Approximate values: calculated results with some random noise added.

This section concerns Sb for Si in plane 3 (site 4, with 4 Si as neighbours) at a contact of amorphous Ti0.50Si0.50 on Si, sample 14, whose electron SBH shift in approximate HSE06 (Ansatz, unrelaxed) is about -0.4 eV.
Approximate r²SCAN+rVV10 with HSE06 band edges | I4/mmm Ba4As2O(001) on Ama2 Sr2GeSe4(010) | valence band offset Ev(Ba₄As₂O) − Ev(Sr₂GeSe₄) | 2.09 eV
Property: ideal work of separation (W_sep); system: Fm-3m KCl(100) on Pnma Mg2SiO4(010); approximate r²SCAN+rVV10 value: 0.6 J m⁻².
When the H interstitial neighboring a Si-on-Hf antisite in hafnon (hafnium orthosilicate) (remark: some electrons of Si_Hf–H_i(-3) may be the host's own) is treated with approximate DFT-HSE06, the metastable triple acceptor level (2-/3-) above Ev is about 6.52 eV.
When Zn substituting for Al neighboring Ca substituting for Al in corundum (aluminium oxide) (remark: the host may rearrange around Ca_Al–Zn_Al(+2)) is treated with approximate PBE0, the E_bind (positive = bound) for Ca_Al⁺ + Zn_Al⁺ → (Ca_Al–Zn_Al)²⁺ is 1.06 eV.
The approximate DFT-HSE06 number for the highest transition state energy for dopant hopping of P migration by the vacancy mechanism in BN (F-43m, zinc-blende, on N's site, paired with a vacancy of N, charge +1) is 4.92 eV.
Turning to diffusion of the In_Mo-v_Mo complex in bcc molybdenum, the approximate DFT-r2SCAN energy barrier for three-dimensional migration amounts to 1.73 eV.
For Be in place of Ge or Si at the interface of Si0.5Ge0.5 on Si(111) (1.95×10¹⁴ per cm²) (remark: the alloy is an ordered stand-in), the interfacial segregation energy relative to bulk Si₀.₅Ge₀.₅ at the approximate DFT-r2SCAN level of theory is 0.1 eV.
Evaluating the migration barrier along [0 0 1] for Ta hopping between interstitial positions in rutile germanium oxide (+3 charge state) with approximate DFT-HSE06 gives 2.77 eV.
The approximate r²SCAN (VASP, on a learned potential's structure, coarse mesh) functional places the average segregation energy per defect for a Σ11(113) grain boundary in Mo with C in hole 1 and S in hole 3 and its roomy atom taken out at -1.3 eV.
For the β-Al₁.₅In₀.₅O₃/β-Al₀.₅Ga₁.₅O₃ interface on β-Al₀.₇₅Ga₁.₂₅O₃(001), the conduction band offset Ec(β-Al₀.₅Ga₁.₅O₃) − Ec(β-Al₁.₅In₀.₅O₃) at the approximate dielectric-dependent hybrid + SOC level of theory is about -0.2 eV.
Checked the approximate r²SCAN (VASP, relaxed, force limit: 0.01) electron SBH shift for the sulfur atom replacing silicon at film site 2, with 5 titanium and 1 silicon neighbours, in wide sample 8 of an amorphous Ti₀.₅₀Si₀.₅₀ contact to silicon and got 0.2 eV.
